1. IrPS (P2₁3, no. 198), selenium substitutional on sulfur: ML-DD-RSH-CAM (remark: further charges may be stable) charge-state transition level (+/0) referenced to the VBM 0.01 eV